These notes report only estimates from a machine-learned model of what the named methods would give, not calculations or measurements. Some random noise has been added.

We report the ML-estimated HSE06 defect-pair binding energy (all species neutral, positive for attraction) for a single C interstitial as a nearest neighbour of Zr substituting for Ge in SiGe as about 2.52 eV.
Evaluating the incremental binding energy (separate cluster and interstitial minus the combined complex, all neutral) for an interstitial Na atom attached to a vacant site bordered by three Zn in substitutional positions in Ge (Fd-3m) with ML-estimated HSE06 gives 2.3 eV.
The ML-estimated HSE06 neutral-pair binding energy (positive when the pair is more stable than its separate neutral parts) for the first-neighbour pair formed by interstitial Ta and one Bi atom in place of a host Si atom in SiGe, ordered as zinc blende (the real alloy is random) is 0.1 eV.
The ML-estimated HSE06 prediction for the total binding energy (energy released on assembling the neutral cluster from isolated neutral defects) of a single SeIn3V defect in Ge (Fd-3m) is about 5.1 eV.
Q: What is the ML-estimated HSE06 binding energy (neutral pair relative to its separate neutral parts, positive if bound) for one Li atom in place of a host Si atom with a single Br atom replacing Si as its nearest neighbour in silicon? A: about 3.28 eV.
The ML-estimated HSE06 trap binding energy (last interstitial only, all species neutral, positive if trapped) for one Ta atom in an interstitial position bound to the vacancy-centred Bi2V cluster in Ge is about 2.13 eV.
The short answer is that the ML-estimated HSE06 interstitial-to-cluster binding energy for an extra Cr atom between lattice sites held at the vacancy-centred Al3V cluster in silicon (remark: all defects neutral) is 2.10 eV.
This section concerns Hf on a host lattice site with a single Zr atom replacing Si as its nearest neighbour in Si, whose pair binding energy (neutral charge states, negative if unbound) in ML-estimated HSE06 is 1.9 eV.
With exchange and correlation described by ML-estimated HSE06, the pair dissociation energy (energy needed to split the neutral pair into isolated neutral defects) for Si (Fd-3m) with Ta substituting for Si sitting right next to the B-on-Si substitution is 1.69 eV.
If ML-estimated HSE06 is used for the S_i defect trapped by the PV complex in Si, the resulting neutral-interstitial binding energy is about 4.7 eV.
For the vacancy-centred B2AsV cluster in silicon, we find the ML-estimated HSE06 total binding energy (neutral cluster relative to all its separate neutral parts, positive if bound) to be 2.87 eV.
Evaluating the pair binding energy (neutral charge states, negative if unbound) for Sb on the Si sublattice immediately neighbouring Ru substituting for Ge in SiGe with ML-estimated HSE06 gives about 1.4 eV.
Applied to an extra Hf atom between lattice sites bound to a vacant site bordered by three B in substitutional positions in Si (Fd-3m) (remark: all defects neutral), ML-estimated HSE06 gives the binding energy of the added interstitial as 5.1 eV.
The entry for Ge (Fd-3m) containing an extra Mn atom between lattice sites attached to the vacancy-dopant cluster S3V records the ML-estimated HSE06 trap binding energy (last interstitial only, all species neutral, positive if trapped) as 2.6 eV.
